Machine-learning estimates, not calculations

{"compound": "beta-Si3N4", "system": "substitutional Nb impurity at the Si site neighboring a vanadium interstitial", "method": "surrogate HSE06 hybrid DFT", "E_bind (positive if bound) for Nb_Si^{-} + vanadium_i^{0} → (Nb_Si–vanadium_i)^{-} [eV]": 1.74}
{"compound": "m-ZrO2", "system": "Cu_i-Fe_i pair", "method": "estimated HSE06", "binding energy for Cu_i(-1) + Fe_i(0) → Cu_i–Fe_i(-1) [eV]": 0.56}
{"compound": "bulk 2H-WS2", "system": "La on W's site next to Se on S's site", "method": "ML-HSE06", "neutral binding energy [eV]": 0.09}
{"compound": "ferroelectric orthorhombic HfO2", "system": "interstitial Li atom adjacent to a vacancy left by a missing O atom", "method": "estimated HSE06", "binding energy (positive if they attract) (Fermi level at mid-gap) [eV]": -0.02}